Estimates for ideal, clean interfaces

crystal & method & remark & work per unit area to separate the interface into two free surfaces [J m-2] \\
\hline
film of orthorhombic V3B4(001) on cubic PbS(100) & ML-predicted r²SCAN+rVV10 & this method failed a lab check: work of separation & 2.36 \\
Cmc21 Ca3Ti2O7(100) on F-43m GaAs(110) & ML-predicted r²SCAN+rVV10 & - & 0.59 \\
Fd-3m LiGa(110) on Im-3m Fe(100) & ML-predicted r²SCAN+rVV10 & - & 2.9 \\
film of rhombohedral MoB2(10-14) on tetragonal Gd2BiO2(103) & ML-predicted r²SCAN+rVV10 & - & 1.77 \\